Machine-learning estimates (not simulated directly)

With ML-DFT-r2SCAN, we obtain for the (20-1) surface of Mg4Ru3O10 (C2/m) an electron work function of 4.26 eV.

With ML-DFT-r2SCAN, we obtain for La2Ni4MnZn3 (P-4m2) a formation energy per atom of -0.30 eV/atom.

Calculations on LaSb5O12(10-14) with a Hf3Ge(110) overlayer with ML-r²SCAN+rVV10 with HSE06 band edges (remark: this method failed a lab check) yield a Schottky barrier Φn of 0.87 eV.

With ML-DFT-HSE06, we obtain for B11C12S9 (Pm) a predicted electronic band gap of 0.29 eV.

With ML-DFT-r2SCAN, we obtain for the V3Sn–O-terminated diamond(001) interface an interface energy per unit area of -3.70 J m-2.

Calculations on the As–Mn exchange defect in Dy2MnO4(AsO4) (I-4m2) (charge: 0) with ML-DFT-r2SCAN yield an energy cost of swapping two nearby atoms of 0.48 eV.

Calculations on V at infinite dilution in face-centered cubic Al with ML-DFT-r2SCAN yield a solution enthalpy referenced to the pure solute element of -0.74 eV.

Calculations on Tb4GeTe4 (Pnnm) with ML-DFT-HSE06 (remark: 4f levels left out) yield a predicted electronic band gap of 0.00 eV.

Calculations on C2/c CaGa4O7(20-1) on R-3m B6P(10-11), fit 2 with ML-r²SCAN+rVV10 with HSE06 band edges yield a valence-band offset (CaGa4O7 minus B6P) of -1.99 eV.

With ML-DFT-HSE06, we obtain for a Ho_Ga center in BaGaSbS4 (P2_1/m) (remark: further charges may be stable; 4f levels left out) a (+/0) defect level above the top of the valence band of 0.58 eV.

Calculations on PdCaAsO (P4/nmm) with ML-DFT-r2SCAN (remark: without LO-TO splitting) yield a highest-frequency Γ mode without LO–TO splitting of 496 cm-1.

With ML-DFT-r2SCAN, we obtain for Na2Hf3N4 (R-3m) a G-modulus of 47.5 GPa.

Calculations on Sr4LaAsS4 (I4/m) with ML-r²SCAN+rVV10 yield a G-modulus of 36.9 GPa.

Calculations on O64F (P-43m) with ML-DFT-r2SCAN yield a bulk modulus K of 18.4 GPa.

With ML-r²SCAN+rVV10, we obtain for amorphous Hf0.67Zr0.27Y0.06O0.845N0.75 (remark: a learned potential made the glass) an elastic modulus (E) of 156 GPa.

With ML-DFT-r2SCAN, we obtain for Sr2Pb2ScCu3O8 (P2_1/c) an average electron effective mass of 0.90 m_0.

Calculations on the (10-1) surface of Fe2Ni2Ir (C2/m) with ML-RPBE yield a RPBE-calculated nitrogen adsorption energy ΔE_N* of -0.21 eV.

Calculations on the (111) surface of RbCeCuPo3 (Cmcm) with ML-r²SCAN+rVV10 yield a surface energy σ of 0.41 J m-2.

With ML-r²SCAN+U and HSE06, we obtain for MnSc2SnO6 (R3) an electronic contribution to the dielectric constant of 4.03.

With ML-r²SCAN+rVV10, we obtain for GeBi2Se4(0001) surface (R-3m) a VBM depth below vacuum of 5.87 eV.

Calculations on a CoAl(110) coating on anatase-type TiO2(101) with ML-r²SCAN+rVV10 with HSE06 band edges yield a Schottky barrier Φn of 0.14 eV.

With ML-DFT-r2SCAN, we obtain for Cr6AlSi (Pm-3) a bulk modulus K of 106 GPa.

With an ML model of a dielectric-dependent hybrid + spin-orbit coupling, we obtain for β-Al0.5In0.5GaO3/β-Al1.5In0.5O3 on β-In0.25Ga1.75O3(010) (remark: this method failed a lab check) a valence-band offset (β-Al0.5In0.5GaO3 minus β-Al1.5In0.5O3) of 0.41 eV.

With ML-r²SCAN+rVV10 with HSE06 band edges, we obtain for the NiAl(110)/monolayer PbI2 junction (remark: this method failed a lab check) a Schottky barrier Φn of 0.47 eV.

With ML-DFT-r2SCAN, we obtain for KMgRhF6 (Imma) an ε∞ (r2SCAN) of 2.42.

Calculations on amorphous Si13S87 with an ML model of a learned potential yield a volumetric mass density of 1.85 g/cc.

With ML-r²SCAN+U, we obtain for Al4Cr2S9 (P-3c1) (remark: without LO-TO splitting) a highest-frequency Γ mode without LO–TO splitting of 436 cm-1.

Calculations on amorphous 57.5HfO2-14.9Al2O3-27.6SiO2 (mol%) with ML-r²SCAN with HSE06's shift (remark: a learned potential made the glass; this method failed a lab check) yield a predicted Tauc gap of 5.84 eV.

Calculations on amorphous Al2O3 with a MoSi3 overlayer with ML-DFT-r2SCAN (remark: a learned potential made the glass; this method failed a lab check) yield a gate electrode EWF of 4.18 eV.

Calculations on the PbSnO3–LaScO3 heterointerface grown on LaGa0.5Sc0.5O3(001) with an ML model of a dielectric-dependent hybrid + spin-orbit coupling (remark: this method failed a lab check) yield a valence-band offset (PbSnO3 minus LaScO3) of 0.51 eV.

Calculations on a neutral Mo vacancy in Bi2MoSe6 (Pca21) (Mo-rich) with ML-DFT-r2SCAN yield a formation energy E_f of 3.66 eV.

With ML-DFT-r2SCAN, we obtain for Ti2ScIn9 (P4/mmm) a plasma frequency of 4.12 eV.